# Learned estimates of DFT results for known or invented materials

- amorphous Si0.39Sr0.32Al0.16Sc0.13Ox: ML-HSE06 hybrid DFT (remark: a learned potential made the glass) predicted electronic band gap taking tail states into account 5.47 eV
- amorphous Se0.54Sb0.19Ge0.18S0.09: ML-r2SCAN+D3 (remark: a learned potential made the glass) predicted bandgap energy with band tails omitted 1.79 eV
- amorphous S57Mg43 oxynitride with 22% N: ML-HSE06 hybrid DFT (remark: a learned potential made the glass) predicted electronic band gap taking tail states into account 4.47 eV
- amorphous Ge15Sb9S76: ML-HSE06 hybrid DFT (remark: a learned potential made the glass) predicted bandgap energy with band tails omitted 2.77 eV
- amorphous yttrium silicon titanium oxynitride (Y0.42Si0.33Ti0.25O1.369N0.28): ML-r2SCAN meta-GGA (remark: a learned potential made the glass) predicted electronic band gap taking tail states into account 2.71 eV
- amorphous silicon magnesium oxynitride (Si0.8Mg0.2O1.158N0.428): ML-r2SCAN meta-GGA (remark: a learned potential made the glass) predicted electronic band gap taking tail states into account 3.61 eV
- amorphous Mg57Ge43 oxynitride with 12% N: ML-r2SCAN meta-GGA (remark: a learned potential made the glass) predicted electronic band gap taking tail states into account 3.01 eV
- amorphous Mg0.51Al0.32Ta0.17Ox: ML-HSE06 hybrid DFT (remark: a learned potential made the glass) predicted electronic band gap taking tail states into account 5.04 eV